Machine-learning estimates, not calculations

According to ML-HSE06, Al occupying one Ga site as a nearest neighbour of the F_i defect in β-Ga2O3 (remark: shallow levels aren't counted) has a depth of the +1/0 level below the CBM of 3.6 eV.
According to ML-estimated HSE06, Li on Al's site next to a vacancy of Al in wurtzite AlN (remark: shallow levels aren't counted) has a depth of the +1/0 level below the CBM of 4.51 eV.
At the surrogate HSE06 level, substitutional silicon on the carbon sublattice beside scandium at a carbon site in 4H-SiC (remark: shallow levels aren't counted) shows a E_C − ε(+1/0) of 1.65 eV.
At the ML-predicted DFT-HSE06 level, a pair made of an oxygen vacancy and interstitial vanadium in low quartz (O2Si) (remark: shallow levels aren't counted) shows a donor ionization energy (0/+1) of 2.55 eV.
At the surrogate HSE06 level, a single Cr interstitial directly beside one Si atom in place of a host Al atom in alpha-Al2O3 (remark: shallow levels aren't counted) shows a +3/+2 transition level relative to the CBM (downward) of 5.09 eV.
According to ML-predicted HSE06, the nearest-neighbour pair of Nb on the B sublattice and In occupying one B site in BN (F-43m) (remark: shallow levels aren't counted) has a depth of the +1/0 level below the CBM of 2.13 eV.
At the ML-estimated HSE06 level, Ba on Ga's site next to Na on Ga's site in wurtzite GaN (P63mc) (remark: shallow levels aren't counted) shows a E_C − ε(0/-1) of 2.17 eV.
At the surrogate HSE06 level, the K_W-N_Se complex in 2H-WSe2 (P63/mmc) (remark: shallow levels aren't counted) shows a distance of the -1/-2 level below the conduction band of 0.63 eV.
At the ML-predicted HSE06 level, a nearest-neighbor pair of a Co atom at an interstitial site and Hf replacing a Cu atom in cuprite Cu2O (remark: shallow levels aren't counted) shows a ε(+1/0) measured down from the conduction band edge of 0.79 eV.
At the surrogate HSE06 level, the 1NN complex of one Cr atom in an interstitial position with a vacant O site in HfO2 (Pca21) (remark: shallow levels aren't counted) shows a charge transition level (-3/-4) below the conduction band minimum of 0.31 eV.
At the ML-predicted HSE06 level, the Ga_Hf-Sc_Hf pair in HfZrO4 (Pc) (an ordered alloy) (remark: shallow levels aren't counted) shows a ε(0/-2) measured down from the conduction band edge of 4.34 eV.
At the estimated HSE06 level, a Fe interstitial beside an Ag atom occupying a Si site in zinc-blende SiGe (F-43m) (an ordered alloy) (remark: shallow levels aren't counted) shows a transition level below conduction band (+1/0) of 0.91 eV.
According to surrogate HSE06, the 1NN complex of substitutional C on the Zr site with Sr occupying one Zr site in monoclinic ZrO2 (remark: shallow levels aren't counted) has a +1/0 level below the conduction band minimum of 4.56 eV.
At the estimated HSE06 level, the first-neighbour pair formed by the P-on-In substitution and O at a site normally held by In in InGaZnO4 (P2/m) (an ordered alloy) (remark: shallow levels aren't counted) shows a transition level below conduction band (+3/+2) of 1.52 eV.
At the surrogate HSE level, Si on the Ga site next to a vanadium interstitial in GaAs (gallium arsenide) (remark: shallow levels aren't counted) shows a (+/2+) thermodynamic transition level below the conduction band edge of 0.59 eV.
According to ML-predicted HSE06, the W-on-Sn substitution and substitutional Si on the O site side by side in tetragonal rutile SnO2 (remark: shallow levels aren't counted) has a E_C − ε(+4/+2) of 1.52 eV.